These calculated values have been blurred a little, so none is exact

At the approximate DFT (r2SCAN) level, diffusion of gallium-site hafnium via gallium vacancies in GaP (q = -2) shows a migration barrier for 3D percolation of 2.54 eV. According to approximate hybrid DFT (HSE06), diffusion of boron-site zirconium via boron vacancies in BN (F$\bar{4}$3m) (zinc-blende, q = -2) has a migration barrier for 3D percolation of 5.45 eV. According to approximate DFT (r2SCAN), carbon diffusing interstitially in CoSi$_2$ (Fm$\bar{3}$m) (fluorite-type) (remark: The final single points moved r2SCAN's barrier by -0.31 eV, so it depends on the k-points, or on which electronic state a run finds; In r2SCAN a form with the displaced host atom further from the guest, or the host further rearranged, lies up to 0.5 eV below the lowest compact form) has a migration energy along at least the [0 1 1] direction of 0.9 eV. According to approximate hybrid DFT (HSE06), magnesium diffusing interstitially in GaSb (q = +2) has a migration barrier for 3D percolation of 0.15 eV. At the approximate hybrid DFT (HSE06) level, Ga migration by the interstitial mechanism in Al2O3 (C2/m) (θ-phase, charge +1) shows an E$_{mig}$ along [0 1 0] of 0.35 eV. According to approximate DFT (r2SCAN), arsenic diffusing interstitially in GaN (q = -1) (remark: In r2SCAN a form with the displaced host atom further from the guest, or the host further rearranged, lies up to 0.3 eV below the lowest compact form) has an E$_m$ in the (0 0 1) plane of 1.98 eV. At the approximate DFT (r2SCAN) level, germanium diffusing interstitially in InGaZnO$_4$ (P2/m) (ordered crystalline, q = +2) shows an E$_{mig}$ along [0 1 0] of 1.45 eV. At the approximate DFT (r2SCAN) level, La migration by the vacancy mechanism in BAs (F-43m) (zinc-blende, on B's site, paired with a vacancy of B, charge -3) shows a migration barrier for 3D percolation of 3.4 eV. At the approximate DFT (r2SCAN) level, gold diffusing interstitially in SiO$_2$ (P3$_2$21) (α-quartz, q = -1) shows an E$_{mig}$ along [0 0 1] of 0.31 eV. At the approximate DFT (r2SCAN) level, W migration by the vacancy mechanism in Ag (Fm-3m) (fcc, on Ag's site, paired with a vacancy of Ag) (remark: The lowest form has the vacancy as far from the guest as the definition allows, so they may repel, and be kept together only by the definition) shows a migration barrier for 3D percolation of 1.08 eV. At the approximate DFT (r2SCAN) level, diffusion of sulfur-site selenium via sulfur vacancies in WS$_2$ (P6$_3$/mmc) (bulk 2H, q = 0) (remark: At the highest saddle the closed shell isn't the lowest electronic state; If the spin changes on the way, to 2 unpaired electrons, the barrier in r2SCAN could be as low as 3.18 eV; If the spin changes on the way, to 2 unpaired electrons, the barrier in HSE06 could be as low as 3.23 eV) shows an E$_m$ in the (0 0 1) plane of 3.09 eV. At the approximate DFT (r2SCAN) level, Zr migration by the vacancy mechanism in AlAs (F-43m) (zinc-blende, on Al's site, paired with a vacancy of Al, charge -2) shows a migration barrier for 3D percolation of 1.83 eV. According to approximate hybrid DFT (HSE06), diffusion of hafnium-site aluminum via hafnium vacancies in HfO$_2$ (P2$_1$/c) (monoclinic, q = -5) (remark: The guest and the vacancy have formal charges of one sign, so they may repel, and be kept together only by the definition) has an E$_{mig}$ along [0 0 1] of 2.42 eV. At the approximate hybrid DFT (HSE06) level, calcium diffusing interstitially in MgO (q = +2) (remark: r2SCAN's barrier changed by -0.37 eV from the smaller supercell to the larger, so it may not be converged in the cell's size; In r2SCAN a form with the displaced host atom further from the guest, or the host further rearranged, lies up to 0.2 eV below the lowest compact form) shows a migration barrier for 3D percolation of 2.17 eV. According to approximate DFT (r2SCAN), copper diffusing interstitially in Y$_3$Al$_5$O$_{12}$ (Ia$\bar{3}$d) (garnet, q = +2, unpaired electrons: 1) has an E$_{mig}$ along [1 $\bar{1}$ $\bar{1}$] of 0.24 eV. According to approximate DFT (r2SCAN), diffusion of cobalt-site platinum via cobalt vacancies in Co (P6$_3$/mmc) (hcp) has a migration barrier for 3D percolation of 1.2 eV. At the approximate DFT (r2SCAN) level, Ni migration by the vacancy mechanism in CdTe (F-43m) (zinc-blende, on Cd's site, paired with a vacancy of Cd, charge -2, unpaired electrons: 2) shows a migration barrier for 3D percolation of 1.24 eV. According to approximate DFT (r2SCAN), helium diffusing interstitially in ZnS (F$\bar{4}$3m) (zinc-blende, q = 0) has a migration barrier for 3D percolation of 0.81 eV. At the approximate DFT (r2SCAN) level, S migration by the interstitial mechanism in GeO2 (P3121) (α-quartz, charge 0) shows an E$_{mig}$ along [0 0 1] of 0.49 eV. According to approximate DFT (r2SCAN), gallium diffusing interstitially in ZnSe (q = +3) has a migration barrier for 3D percolation of 1.94 eV. According to approximate hybrid DFT (HSE06), diffusion of beryllium-site titanium via beryllium vacancies in BeO (P6$_3$mc) (wurtzite, q = 0) has an E$_m$ in the (0 0 1) plane of 2.76 eV. At the approximate DFT (r2SCAN) level, S migration by the vacancy mechanism in Y2O3 (Ia-3) (bixbyite, on O's site, paired with a vacancy of O, charge +2) shows a migration barrier for 3D percolation of 2.58 eV. According to approximate DFT (r2SCAN), zirconium diffusing interstitially in YOF (R$\bar{3}$m) (rhombohedral, q = +4) (remark: In r2SCAN the search met a form with two or more host atoms on other elements' sites, 3.4 eV under the path's top; The lowest form's or the saddle's largest moves, in the smaller cell and then in HSE06, add up to over 0.8 Å, so HSE06's value is less sure) has an E$_m$ in the (0 0 1) plane of 3.24 eV. At the approximate hybrid DFT (HSE06) level, Hf migration by the interstitial mechanism in TiO2 (P42/mnm) (rutile, charge +4) (remark: In r2SCAN a form with the displaced host atom further from the guest, or the host further rearranged, lies up to 0.6 eV below the lowest compact form) shows an E$_{mig}$ along [0 0 1] of 1.54 eV. At the approximate DFT (r2SCAN) level, manganese diffusing interstitially in SnO$_2$ (P4$_2$/mnm) (rutile, q = +2, unpaired electrons: 5) shows an E$_{mig}$ along [0 0 1] of 0.09 eV.